Machine-learning estimates, not calculations

1. alpha-Al<sub>2</sub>O<sub>3</sub>, pair made of the N interstitial and an Y dopant on an Al site: ML-HSE06 binding energy E<sub>b</sub> (energy cost of separating the pair) for (Y<sub>Al</sub>–N<sub>i</sub>) (q = 0) formed from Y<sub>Al</sub> (q = 0) + N<sub>i</sub> (q = 0) 0.31 eV
2. w-AlN, pair made of a La dopant on an Al site and a Fe dopant on an Al site: ML-predicted HSE06 binding energy E<sub>b</sub> (energy cost of separating the pair) for (Fe<sub>Al</sub>–La<sub>Al</sub>) (q = 0) formed from Fe<sub>Al</sub> (q = 0) + La<sub>Al</sub> (q = 0) 0.2 eV
3. zinc-blende GaAs (F-43m), P on As's site next to a vacancy of Ga: ML-HSE06 binding energy E<sub>b</sub> (energy cost of separating the pair) for (P<sub>As</sub>–V<sub>Ga</sub>) (q = -1) formed from P<sub>As</sub> (q = 0) + V<sub>Ga</sub> (q = -1) 0.35 eV
4. rhombohedral AlLaO<sub>3</sub> (R-3c, rhombohedral), pair made of a Nb dopant on an Al site and a Br dopant on an O site: ML-HSE06 binding energy E<sub>b</sub> (energy cost of separating the pair) for (Br<sub>O</sub>–Nb<sub>Al</sub>) (q = +2) formed from Br<sub>O</sub> (q = +1) + Nb<sub>Al</sub> (q = +1) 0.03 eV
5. cubic Y<sub>2</sub>O<sub>3</sub> (Ia-3, cubic), pair made of an Y vacancy and a Ta dopant on an Y site: surrogate HSE06 binding energy E<sub>b</sub> (energy cost of separating the pair) for n-type limit, E<sub>F</sub> = E<sub>c</sub> 0.1 eV
6. c-Si, pair made of the vanadium interstitial and a substitutional F impurity: estimated HSE06 binding energy E<sub>b</sub> (energy cost of separating the pair) for (F<sub>Si</sub>–vanadium<sub>i</sub>) (q = 0) formed from F<sub>Si</sub> (q = -1) + vanadium<sub>i</sub> (q = +1) 2.5 eV
7. ZrHfO<sub>4</sub> (Pc, monoclinic), pair made of a Si dopant on a Hf site and a Cd dopant on a Zr site, alloy in an ordered configuration: estimated HSE06 binding energy E<sub>b</sub> (energy cost of separating the pair) for (Cd<sub>Zr</sub>–Si<sub>Hf</sub>) (q = +1) formed from Cd<sub>Zr</sub> (q = 0) + Si<sub>Hf</sub> (q = +1) 0.86 eV
8. hexagonal GaN, pair made of an Y dopant on a Ga site and a Fe dopant on a Ga site: ML-HSE06 binding energy E<sub>b</sub> (energy cost of separating the pair) for p-type limit, E<sub>F</sub> = E<sub>v</sub> 0.13 eV
9. wurtzite ZnO (P63mc), Ag on Zn's site next to Ba on Zn's site: ML-predicted HSE06 binding energy E<sub>b</sub> (energy cost of separating the pair) for (Ag<sub>Zn</sub>–Ba<sub>Zn</sub>) (q = +1) formed from Ag<sub>Zn</sub> (q = +1) + Ba<sub>Zn</sub> (q = 0) 0.18 eV
10. bixbyite In<sub>2</sub>O<sub>3</sub> (Ia-3, cubic), pair made of a Si dopant on an In site and a Be dopant on an In site: estimated HSE06 binding energy E<sub>b</sub> (energy cost of separating the pair) for (Be<sub>In</sub>–Si<sub>In</sub>) (q = +1) formed from Be<sub>In</sub> (q = 0) + Si<sub>In</sub> (q = +1) 0.72 eV
11. C (Fd-3m, cubic), pair made of the Na interstitial and a substitutional O impurity: ML-estimated HSE06 binding energy E<sub>b</sub> (energy cost of separating the pair) for (O<sub>C</sub>–Na<sub>i</sub>) (q = +1) formed from O<sub>C</sub> (q = 0) + Na<sub>i</sub> (q = +1) 1.48 eV
12. rutile SnO<sub>2</sub>, pair made of the C interstitial and a Si dopant on a Sn site: ML-estimated HSE06 binding energy E<sub>b</sub> (energy cost of separating the pair) for (Si<sub>Sn</sub>–C<sub>i</sub>) (q = 0) formed from Si<sub>Sn</sub> (q = 0) + C<sub>i</sub> (q = 0) 1.44 eV
13. InGaZnO4 (P2/m), Ta on Zn's site next to a vacancy of Zn, an ordered alloy: estimated HSE06 binding energy E<sub>b</sub> (energy cost of separating the pair) for p-type limit, E<sub>F</sub> = E<sub>v</sub> -0.58 eV
14. Si2N2O (Cmc21), Mg on Si's site next to a vacancy of O: ML-predicted HSE06 binding energy E<sub>b</sub> (energy cost of separating the pair) for (Mg<sub>Si</sub>–V<sub>O</sub>) (q = +1) formed from Mg<sub>Si</sub> (q = -1) + V<sub>O</sub> (q = +2) 3.1 eV
15. m-HfO<sub>2</sub>, pair made of the Co interstitial and a B dopant on a Hf site: ML-predicted HSE06 binding energy E<sub>b</sub> (energy cost of separating the pair) for (B<sub>Hf</sub>–Co<sub>i</sub>) (q = -3) formed from B<sub>Hf</sub> (q = -2) + Co<sub>i</sub> (q = -1) 1.61 eV
16. 4H-SiC (P63mc), Ge on C's site next to Se on C's site: ML-HSE06 binding energy E<sub>b</sub> (energy cost of separating the pair) for (Ge<sub>C</sub>–Se<sub>C</sub>) (q = +2) formed from Ge<sub>C</sub> (q = 0) + Se<sub>C</sub> (q = +2) -0.08 eV
17. α-quartz GeO<sub>2</sub> (P3<sub>1</sub>21, trigonal), pair made of a Si dopant on a Ge site and a Mg dopant on a Ge site: surrogate HSE06 binding energy E<sub>b</sub> (energy cost of separating the pair) for (Mg<sub>Ge</sub>–Si<sub>Ge</sub>) (q = +1) formed from Mg<sub>Ge</sub> (q = +1) + Si<sub>Ge</sub> (q = 0) 0.58 eV
18. quartz (SiO<sub>2</sub>) (P3<sub>2</sub>21, trigonal), pair made of the Na interstitial and an As dopant on a Si site: ML-estimated HSE06 binding energy E<sub>b</sub> (energy cost of separating the pair) for neutral pair from neutral constituents 4.71 eV
19. zinc-blende ZnTe, pair made of the Cu interstitial and an In dopant on a Zn site: ML-estimated HSE06 binding energy E<sub>b</sub> (energy cost of separating the pair) for (In<sub>Zn</sub>–Cu<sub>i</sub>) (q = 0) formed from In<sub>Zn</sub> (q = +1) + Cu<sub>i</sub> (q = -1) 0.58 eV
20. zinc-blende SiGe, pair made of the H interstitial and an As dopant on a Ge site, alloy in an ordered configuration: ML-HSE06 binding energy E<sub>b</sub> (energy cost of separating the pair) for (As<sub>Ge</sub>–H<sub>i</sub>) (q = 0) formed from As<sub>Ge</sub> (q = +1) + H<sub>i</sub> (q = -1) 0.65 eV
21. β-Ga<sub>2</sub>O<sub>3</sub> (C2/m, monoclinic), pair made of a Si dopant on a Ga site and a Fe dopant on a Ga site: ML-predicted HSE06 binding energy E<sub>b</sub> (energy cost of separating the pair) for (Fe<sub>Ga</sub>–Si<sub>Ga</sub>) (q = 0) formed from Fe<sub>Ga</sub> (q = -1) + Si<sub>Ga</sub> (q = +1) 0.47 eV
22. monoclinic ZrO2 (P21/c), Ca on Zr's site next to Mo on Zr's site: estimated HSE06 binding energy E<sub>b</sub> (energy cost of separating the pair) for (Ca<sub>Zr</sub>–Mo<sub>Zr</sub>) (q = -1) formed from Ca<sub>Zr</sub> (q = -2) + Mo<sub>Zr</sub> (q = +1) 0.6 eV
23. hexagonal La<sub>2</sub>O<sub>3</sub> (P-3m1, trigonal), pair made of the vanadium interstitial and the O self-interstitial: ML-estimated HSE06 binding energy E<sub>b</sub> (energy cost of separating the pair) for (O<sub>i</sub>–vanadium<sub>i</sub>) (q = -2) formed from O<sub>i</sub> (q = -2) + vanadium<sub>i</sub> (q = 0) 0.45 eV
24. β-Si<sub>3</sub>N<sub>4</sub>, pair made of the Na interstitial and a Sn dopant on a Si site: surrogate HSE06 binding energy E<sub>b</sub> (energy cost of separating the pair) for (Sn<sub>Si</sub>–Na<sub>i</sub>) (q = -1) formed from Sn<sub>Si</sub> (q = -2) + Na<sub>i</sub> (q = +1) 1.85 eV